Machine-learning estimates, not calculations

Formula, Case, Functional, Migration barrier [eV]
4H-SiC, "diffusion of interstitial As, charge state -1", surrogate r²SCAN, 1.9